Estimated by a model fitted to DFT

Compound	Functional	Interfacial work of separation [J/m²]
InSe(0001) (P6$_3$/mmc)/hexagonal CdS(10-10) interface	ML-predicted r2SCAN+rVV10	0.32